Estimated by a model fitted to DFT

surrogate HSE06 gives As on O's site next to P on Si's site in alpha-quartz SiO2 [P3221] a binding energy E$_b$ (As$_\text{O}$′ + P$_\text{Si}^{•}$ ⇌ (As$_\text{O}$-P$_\text{Si}$)$^{×}$, isolated defects minus complex) of 2.46 eV.
ML-estimated HSE06 gives O on Ge's site next to Zn on Ge's site in diamond-cubic Ge [Fd-3m] a binding energy E$_b$ (O$_\text{Ge}^{••}$ + Zn$_\text{Ge}$′′ ⇌ (O$_\text{Ge}$-Zn$_\text{Ge}$)$^{×}$, isolated defects minus complex) of 1.98 eV.